ML-r2SCAN+rVV10 gives BaMg(210) (space group Pm-3m) a work function of 2.58 eV.

ML-r2SCAN+rVV10 gives In$_{2}$Al(01-12) (space group P-3m1) a work function of 4.05 eV.

ML-r2SCAN meta-GGA gives Ti$_{6}$Nb$_{2}$Al(11-1) (space group C2/m) a work function of 3.70 eV.

ML-r2SCAN meta-GGA predicts that V$_{2}$NiIr$_{9}$(010) (space group P-1) has a work function of 4.95 eV.